Estimates from a network trained on simulations for real and hypothetical materials:

| compound | symmetry | system | functional | result |
|---|---|---|---|---|
| Rb2UNp2Se6 | C2/m | - | ML-r²SCAN+rVV10 | hole mass 4.0 m_e |
| LaMg2Cu9 | P6_3/mmc, hexagonal | (20-21) slab | an ML model of the study of adsorption in HSE06 (starting from r²SCAN's structures) | adsorption energy of O by HSE06 -1.72 eV |